The numbers that follow are not calculations or measurements: all are machine-learned estimates of what the specified method would give. Some random noise has been added.

For Nb(110) on Ta2C(0001) (anti-CdI2 structure) with Cl at 4.2 atoms per nm² between them (remark: not checked against measurements), the relaxed work of adhesion expected from estimated r2SCAN is 1.6 J/m².
The relaxed separation energy per unit area obtained with estimated r2SCAN+rVV10 for the AgMg(110)/MoB2(10-14) (rhombohedral MoB2 structure) boundary decorated with 1.1e15 O atoms per square centimetre (remark: this method has passed no lab check, and failed one on pairs that react) is 2.5 J/m2.
Note on the interface between Cu(001) and rock salt-type TiN(001) containing 11.2 atoms of O per square nanometre (remark: not checked against measurements): work of separation (relaxed, with the impurity staying on whichever surface gives the lower energy) with estimated r2SCAN is 1.5 J/m2.
Estimated relaxed work of adhesion for an overlayer of Sn(100) on Nb2O5(111) (B-type pentoxide structure) with 6.0e14 Zr atoms per square centimetre at the buried interface (remark: not checked against measurements) (estimated r2SCAN): 1.0 J/m2.
Using estimated r2SCAN+rVV10, we find that the relaxed interfacial work of separation for In(101) deposited over Zr at 0.25 monolayer coverage on TiSi-ended Ti5Si3(10-11) (Mn5Si3 structure) (remark: this method has passed no lab check, and failed one on pairs that react) is 2.5 J/m².
Note that the estimated r2SCAN work of adhesion (energy per area to part the interface into relaxed surfaces, leaving the impurity where the energy is lower) for Ir(001) on TiO2(100) (rutile structure) with 2.5e14 N atoms per square centimetre where the two meet (remark: not checked against measurements) is about 0.7 J/m2.
We consider Cr(110) deposited over an amount of C equivalent to 1/4 ML on rock salt-type KCl(110) (remark: this method failed a lab check: a work of adhesion's change between two substrates), for which the estimated r2SCAN+rVV10 relaxed work of separation (impurity left on the energetically preferred surface) is 0.5 J/m2.
For β-silicon nitride-type Si3N4(0001) covered first with Zr at 1.25 monolayer coverage and then with Sn(100) (remark: not checked against measurements), we find the estimated r2SCAN separation energy per unit area (after relaxation, impurity kept on the side that minimizes the energy) to be 2.71 J/m².
According to estimated r2SCAN+rVV10, the work of adhesion (energy per area to part the interface into relaxed surfaces, leaving the impurity where the energy is lower) for the Ni(111)/ZrN(110) (rock salt structure) interface after the addition of Zr at a dose of 1.1e15 cm^-2 (remark: this method has passed no lab check, and failed one on pairs that react) equals 4.15 J/m2.
The estimated r2SCAN result for the work of separation of Pd(001) on CdF2(111) (fluorite structure) with an amount of C equivalent to 0.27 ML where the two meet (remark: not checked against measurements) is 0.5 J/m2.
At the estimated r2SCAN+rVV10 level, the work of separation for a layer of Ag(111) on a substrate of TaN-ended Ta2N(11-21) (ε-Fe2N structure) with C at 4.9 atoms per nm² sandwiched between them (remark: this method has passed no lab check, and failed one on pairs that react) is 2.2 J/m².
Next is the Sb(0001)/NiSi(111) (MnP structure) interface after the addition of 11.4 B atoms per square nanometre (remark: not checked against measurements), where estimated r2SCAN puts the relaxed separation work (lower of the values for leaving the impurity on the film or on the substrate) at 0.5 J/m².
The estimated r2SCAN number for the relaxed work of separation (cost per unit area of detaching the film, with the impurity on the more favourable face) of HfO2(101) (tetragonal zirconia structure) coated with In(101), with 9.8 O atoms per square nanometre at the boundary (remark: not checked against measurements) is 1.1 J/m².
For reference, the estimated r2SCAN+rVV10 relaxed work of separation (impurity left on the energetically preferred surface) for an interface holding 0.17 ML of Si between Ag(111) and delafossite-type PdCoO2(01-12) (remark: this method has passed no lab check, and failed one on pairs that react) is 1.6 J/m².
With estimated r2SCAN, the interfacial work of separation (both surfaces relaxed, impurity retained by the one that binds it more strongly) for a film of Rh(111) on LiF(001) (rock salt structure) with S impurities at 6.9e14 cm⁻² at the interface (remark: not checked against measurements) is 0.1 J/m².
